Estimates, from a fitted model

For each compound: ML-estimated formation enthalpy [eV per atom]; ML-estimated characteristic Debye temperature [K]; ML-estimated highest optical phonon frequency [cm^-1]; ML-estimated total thermal conductivity [W/m·K]; ML-estimated mean atomic volume [Å³]
AlP2 -0.50, 533, 480, 8, 17.67
Lu6Mg23 -0.05, 284, 270, 34, 24.4
LaMgO3 -3.31, 489, 660, 6.9, 12.16
scandium(II) fluoride (ScF2) (space group P-3m1) -3.68, 474, 450, 7.9, 12.71
PrRhS3 -1.45, 336, 360, 2.3, 19.01
Rb2Co3O8 -1.24, 269, 780, 2.5, 15.60
Nb5Al3Ni8 -0.39, 346, 380, 12, 13.59
magnesium selenate (MgSeO4) -1.67, 482, 980, 5.2, 12.03
TlNi 0.05, 238, 210, 36, 18.09
MgWSe4 -0.66, 202, 320, 1.9, 23.3
KH5O3 -1.25, 363, 3700, 1.7, 9.47
aluminium orthovanadate (AlVO4) -2.80, 645, 1000, 4.4, 11.49
LiAgS2 -0.61, 233, 430, 1.2, 18.86
GeF -1.49, 213, 450, 4.2, 17.91
cesium tetrabromopalladate (Cs2PdBr4) -1.44, 110, 240, 0.79, 41.8
Mn3SiPt -0.40, 378, 380, 7.7, 13.84
Ga2Sn -0.02, 221, 180, 42, 22.3
ErZn6Sb4P -0.33, 239, 270, 1.6, 23.1
Ag8S3 -0.07, 177, 270, 0.70, 18.39
zirconium(II) bromide (ZrBr2) -1.54, 215, 260, 4.4, 25.1
ICN2 0.57, 161, 2400, 3.3, 21.1
Rb3TaClF11 -2.75, 173, 740, 0.76, 17.60
Nb6Si5 -0.69, 541, 480, 18, 15.48
CsAl3 -0.10, 263, 360, 12, 27.7